Rough figures, taken from calculations and perturbed at random

With approximate HSE06, we obtain for migration of interstitial K in ZnTe in F-43m (zinc-blende, charge +1) (remark: The lowest form's or the saddle's largest moves, in the smaller cell and then in HSE06, add up to over 0.8 Å, so HSE06's value is less sure) a migration barrier (in all three dimensions) of 1.44 eV.